Estimates, from a fitted model

# ML-estimated band gap [electron volts]; ML-estimated bulk modulus [GPa]; ML-estimated Young's modulus [GPa]; ML-estimated Debye temperature [kelvin]
ZnW0.07Mo0.93O4: 3.64, 85, 90, 360
RbIF4: 3.86, 16.6, 21, 160
Eu0.81Ba0.19O: 1.19, 97, 130, 330
Al2Ru0.85Os0.15 (Fddd, orthorhombic): 0.31, 183, 260, 510
In0.5Ba2Ga0.5TaO6: 4.25, 157, 220, 420
Ba2ZnAsSb: 0.81, 36.5, 52, 200
Cd0.09Zn0.91O2: 4.19, 159, 140, 480
EuBr0.6F2.4: 3.64, 64, 75, 270